Surrogate-model predictions

Calculations on ThP (100)/Li (100) with ML-predicted r²SCAN+rVV10 yield a work of separation of 1.06 J/m².